Estimates from a network trained on simulations:

formula; symmetry; functional; splitting between the lowest and second-lowest conduction bands [eV]
C10H11Cl2TaO2; Pc; ML-r²SCAN+rVV10; 0.0
NaCl3; P21/c; ML-r²SCAN; 0.0
hexagonal Na₃Sr₃GaAs₄; #186; ML-r²SCAN+rVV10; 0.6
triclinic C₈H₉BrO₄Se; #2; ML-r²SCAN+rVV10; 0.1
orthorhombic CsCaRhF₆; #74; ML-r²SCAN; 0.5
Hf3H14C8N3; Pc; ML-r²SCAN+rVV10; 0.1
monoclinic Ce₃P₄; #10; ML-r²SCAN; 0.0
tetragonal Ni₂IBrF₂; #99; ML-r²SCAN+rVV10; 0.2
trigonal Mg₃V₂O₈; #144; ML-r²SCAN; 0.0
orthorhombic BaRhH₅; #57; ML-r²SCAN; 0.1
orthorhombic AlNbO₄; #30; ML-r²SCAN; 0.1
SrCuScTe3; P21/m; ML-r²SCAN+rVV10; 0.3
tetragonal ordered Sr₀.₂Ba₀.₈F₂; #87; ML-r²SCAN; 0.7
monoclinic LaYO₂(O₂); #8; ML-r²SCAN; 0.5
Sr9Cd3BRhSe12; P-43m; ML-r²SCAN+rVV10; 0.2
monoclinic Bi(IO₃)(SeO₄); #14; ML-r²SCAN+rVV10; 0.0